Approximate values from a learned model for known or invented materials (not simulated directly).

Compound	Space group	Case	Functional	Result
Zr3IrN	Cmcm	(101) surface	ML-r2SCAN meta-GGA	adsorption energy of H by r2SCAN -1.2 eV
RhAgZn<sub>6</sub>	Pmm2, orthorhombic	(001) slab	ML-r2SCAN meta-GGA	adsorption energy of F by r2SCAN -0.8 eV
Ta<sub>3</sub>Mo<sub>4</sub>Re	R3m, rhombohedral	(10-11) slab	ML-RPBE	adsorption energy of H by RPBE -0.8 eV
Na<sub>3</sub>Eu<sub>3</sub>Te<sub>2</sub>O<sub>12</sub>	Ia-3d, cubic	(110) slab	an ML model of the study of adsorption in HSE06 (starting from r²SCAN's structures)	adsorption energy of OH by HSE06 0.5 eV